Surrogate-model predictions

Task: estimate the estimated r2SCAN result for interstitial W with charge +1 in SiC (4H).
Answer: kinetic barrier to long-range diffusion 2.3 eV

Task: estimate the estimated HSE06 result for Be on the Si sublattice in the first coordination shell of Ti on the Si sublattice in β-Si3N4 (P63/m).
Answer: binding energy (positive if they attract) (between neutral defects) 0.4 eV

Q: What does surrogate HSE06 give for a vacant Si site with one Zn atom in place of a host Si atom as its nearest neighbour in α-quartz SiO2 (remark: shallow levels aren't counted)?
A: The -4/-6 level, VBM-referenced is 6.17 eV.

Task: estimate the ML-HSE06 result for a single F atom replacing P and Si on the Ga sublattice on neighbouring sites in zinc-blende GaP (F-43m).
Answer: binding energy of the +3 complex -0.52 eV

Task: estimate the ML-estimated HSE06 result for a single Ta atom replacing Mo and a single Si atom replacing Mo side by side in bulk 2H-MoS2.
Answer: energy released by the reaction Si_Mo(-2) + Ta_Mo(-1) → Si_Mo–Ta_Mo(-3) -0.85 eV

Q: What does ML-HSE06 give for a complex of C at a site normally held by Hf and Fe at a site normally held by Hf at nearest-neighbour separation in monoclinic HfO2 (P21/c)?
A: The pair binding energy for a Fermi level at the conduction band's bottom is -0.96 eV.

Q: What does surrogate r2SCAN give for Bi on interstitial sites in charge state +1 in hexagonal La2O3?
A: The migration enthalpy is 0.78 eV.

Q: What does ML-estimated HSE06 give for vacancy-mediated Sn_Zn (V_Zn partner) [-2] in zinc-blende ZnSe?
A: The long-range migration barrier is 1.6 eV.

Q: What does estimated r2SCAN give for mobile interstitial S, q = -2 in wurtzite BeO?
A: The migration barrier is 2.5 eV.

Q: What does surrogate r2SCAN give for Mo interstitial, q = +2 in InP (zinc-blende)?
A: The long-range migration barrier is 1.21 eV.

Q: What does ML-HSE06 give for Li on Al's site next to Sn on Al's site in wurtzite AlN (P63mc) (remark: shallow levels aren't counted)?
A: The transition level above valence band (+1/0) is 0.67 eV.

Q: What does ML-HSE06 give for a nearest-neighbor pair of a vacant lanthanum site and lithium substituting for lanthanum in rhombohedral LaAlO3?
A: The energy lowering upon pairing, Li_La(0) + v_La(-1) → Li_La–v_La(-1) is 1.4 eV.